Compound	Functional	Remark	Electron barrier from the first layer into the second [eV]
β-Al0.25In0.5Ga1.25O3/β-Al0.75In0.25GaO3 heterojunction, coherently strained to (001)-oriented β-Al0.75In0.25GaO3	an ML model of a dielectric-dependent hybrid with spin–orbit coupling	this method failed a lab check	0.6
La0.5Y0.5Al0.75Sc0.25O3/K0.5Ag0.5Ta0.5Nb0.5O3 heterojunction, coherently strained to (001)-oriented SrTiO3	an ML model of a dielectric-dependent hybrid with spin–orbit coupling	this method failed a lab check	-3.4
β-Al1.5Ga0.5O3/β-AlIn0.25Ga0.75O3 heterojunction, coherently strained to (001)-oriented β-Al0.25In0.25Ga1.5O3	an ML model of a dielectric-dependent hybrid with spin–orbit coupling	this method failed a lab check	-0.7
KNbO3/Ba0.5Pb0.5TiO3 heterojunction, coherently strained to (001)-oriented Sr0.5Pb0.5Zr0.75Ge0.25O3	an ML model of a dielectric-dependent hybrid with spin–orbit coupling	this method failed a lab check	0.3
Sr0.5Pb0.5Ti0.75Ge0.25O3/SrTiO3 on Na0.5Ag0.5TaO3(001)	an ML model of a dielectric-dependent hybrid with spin–orbit coupling	this method failed a lab check	0.0
BaHf0.75Ti0.25O3/KNbO3 heterojunction, coherently strained to (001)-oriented SrTiO3	an ML model of a dielectric-dependent hybrid with spin–orbit coupling	this method failed a lab check	-1.5
LaYO3/K0.5Na0.5SbO3 heterojunction, coherently strained to (001)-oriented BaTiO3	an ML model of a dielectric-dependent hybrid with spin–orbit coupling	this method failed a lab check	-4.0
LaAl0.25Y0.75O3/PbSn0.25Ti0.75O3 heterojunction, coherently strained to (001)-oriented LaScO3	an ML model of a dielectric-dependent hybrid with spin–orbit coupling	this method failed a lab check	-3.3
La0.5Bi0.5Ga0.25Sc0.75O3/SrHf0.25Sn0.75O3 on SrZrO3(001)	an ML model of a dielectric-dependent hybrid with spin–orbit coupling	this method failed a lab check	0.1
β-In0.5Ga1.5O3/β-AlGaO3 heterojunction, coherently strained to (−201)-oriented β-Al1.5In0.25Ga0.25O3	an ML model of a dielectric-dependent hybrid with spin–orbit coupling	this method failed a lab check	1.1
β-Al0.25In0.25Ga1.5O3/β-AlGaO3 heterojunction, coherently strained to (010)-oriented β-Al0.25Ga1.75O3	an ML model of a dielectric-dependent hybrid with spin–orbit coupling	this method failed a lab check	1.1
LaInO3/Sr0.5Pb0.5SnO3 heterojunction, coherently strained to (001)-oriented BaTiO3	an ML model of a dielectric-dependent hybrid with spin–orbit coupling	this method failed a lab check	-1.4
LaScO3/CaTiO3 heterojunction, coherently strained to (001)-oriented BaTiO3	an ML model of a dielectric-dependent hybrid with spin–orbit coupling	this method failed a lab check	-2.4
β-AlGaO3/β-Ga2O3 heterojunction, coherently strained to (010)-oriented β-Al0.5Ga1.5O3	an ML model of a dielectric-dependent hybrid with spin–orbit coupling	this method failed a lab check	-1.1
Sr0.5Pb0.5TiO3/NaSbO3 heterojunction, coherently strained to (001)-oriented LaAlO3	an ML model of a dielectric-dependent hybrid with spin–orbit coupling	this method failed a lab check	-0.7
Sr0.5Pb0.5TiO3/K0.5Ag0.5Nb0.75Sb0.25O3 on SrTiO3(001)	an ML model of a dielectric-dependent hybrid with spin–orbit coupling	this method failed a lab check	-0.6